Estimated by a model fitted to DFT

orthorhombic Cu<sub>2</sub>SnTe<sub>3</sub>(101)/rhombohedral BiI<sub>3</sub>(0001)
functional: ML-r2SCAN+rVV10
remark: this method failed a lab check: work of separation
work of separation: 0.28 J/m^2

interface between Mg(0001) and Ta-terminated Ta<sub>2</sub>B(001) (CuAl2 structure)
functional: ML-r2SCAN+rVV10
remark: this method has passed no lab check, and failed one on pairs that react
work of separation: 2.44 J/m^2

hexagonal Ti<sub>2</sub>GaN(10-10)/tetragonal HfSiO<sub>4</sub>(100)
functional: ML-r2SCAN+rVV10
remark: this method failed a lab check: work of separation
work of separation: 0.79 J/m^2

P63/mmc Hf(10-10) on I4/mmm ZrH2(101)
functional: ML-r2SCAN+rVV10
work of separation: 2.76 J/m^2

interface between Co(0001) and ZnTiO<sub>3</sub>(10−14) (ilmenite structure)
functional: ML-r2SCAN+rVV10
remark: this method failed a lab check: a work of adhesion's change between two substrates
work of separation: 1.46 J/m^2

tetragonal Nb<sub>5</sub>Se<sub>4</sub>(100)/cubic ZnTe(110)
functional: ML-r2SCAN+rVV10
remark: this method failed a lab check: work of separation
work of separation: 0.22 J/m^2

hexagonal TaB<sub>2</sub>(10-12)/orthorhombic V<sub>3</sub>B<sub>4</sub>(001)
functional: ML-r2SCAN+rVV10
work of separation: 5.79 J/m^2

orthorhombic PtSi(100)/tetragonal MgGeP<sub>2</sub>(001)
functional: ML-r2SCAN+rVV10
remark: this method failed a lab check: work of separation
work of separation: 2.09 J/m^2